PtTc on amorphous Al2O3; ML-DFT (r2SCAN) (remark: a learned potential made the glass); unrelaxed interfacial separation energy per unit area 1.7 J m-2
Pt (111)–γ-LiAlO2-structured LiAlO₂ (100) interface; ML-r2SCAN+rVV10 with HSE06 band edges; n-type barrier height 3.3 eV
CaLaMnTaO₆ in Pc, (001) slab; ML-DFT (r2SCAN); ionisation energy 3.5 eV
Cd₁₀Sn₅Te₁₂Se₈ in P2₁, (021) slab; ML-DFT (r2SCAN); ionisation energy 5.5 eV